Estimated by a model fitted to DFT

ML-r2SCAN+rVV10 gives the Cu$_{3}$Au(111)/potassium bromide (110) interface (remark: this method failed a lab check: a work of adhesion's change between two substrates) a W$_{sep}$ of 0.49 J m-2.
ML-r2SCAN+rVV10 predicts that R-3m LiPb(01-12) on Pm-3m YPd3(111) has a W$_{sep}$ of 1.88 J m-2.
ML-r2SCAN+rVV10 predicts that Ti$_{3}$Se$_{4}$(10$\bar{1}$0) (P6$_{3}$/m)/YAg(110) (Pm$\bar{3}$m) has a W$_{sep}$ of 1.98 J m-2.
ML-r2SCAN+rVV10 gives Immm Ti3B4(001) on Fm-3m Rh(111) a W$_{sep}$ of 5 J m-2.
ML-r2SCAN+rVV10 predicts that TiW(111) (Fd$\bar{3}$m) [bcc (111)]/aluminum phosphide (111)B (F$\bar{4}$3m) (remark: this method failed a lab check: work of separation) has a W$_{sep}$ of 3.6 J m-2.
ML-r2SCAN+rVV10 predicts that platinum silicide (011) (Pnma)/potassium tetrachloroplatinate (201) (P4/mmm) (remark: this method failed a lab check: work of separation) has a W$_{sep}$ of 0.47 J m-2.
ML-r2SCAN+rVV10 gives vanadium monoboride (010) (Cmcm)/osmium monosilicide (100) (P2$_{1}$3) (remark: this method failed a lab check: work of separation) a W$_{sep}$ of 5.25 J m-2.
ML-r2SCAN+rVV10 gives nickel monoboride (010) (Cmcm)/ditungsten boride (101) (I4/mcm) a W$_{sep}$ of 4.26 J m-2.
ML-r2SCAN+rVV10 predicts that tungsten(111) (Pm$\bar{3}$n)/beryllium sulfide (111)A (F$\bar{4}$3m) (remark: this method failed a lab check: work of separation) has a W$_{sep}$ of 2.87 J m-2.
ML-r2SCAN+rVV10 gives barium bromide (001) (Pnma)/lead bromide (001) (Pnma) a W$_{sep}$ of 0.59 J m-2.
ML-r2SCAN+rVV10 gives platinum(II) sulfide (001) (P4$_{2}$/mmc)/calcium sulfate (010) (Cmcm) a W$_{sep}$ of 0.39 J m-2.
ML-r2SCAN+rVV10 predicts that ditellurium pentoxide (10$\bar{1}$) (P2$_{1}$)/indium monoselenide (0001) (P$\bar{6}$m2) has a W$_{sep}$ of 0.21 J m-2.